Neural-network predictions for real and hypothetical materials (not first-principles results):

[ML-HSE06] Na2Mg3H8 (No. 12): estimated band gap Eg = 4.66 eV
[ML-HSE06] RbSiAsTe (P63mc), Ti on As's site (remark: further charges may be stable): (0/+) thermodynamic transition level above the valence band edge = 0.38 eV